Machine-learning estimates, not calculations

[estimated HSE06] theta-Al2O3, Ba_Al-Fe_Al pair (remark: shallow levels aren't counted): transition level for -1/-2 relative to the VBM = 4.53 eV
[surrogate HSE06] polar orthorhombic HfO2, Si_Hf-Cr_i complex: energy gain upon Si_Hf(-1) + Cr_i(0) → Si_Hf–Cr_i(-1) = 1.42 eV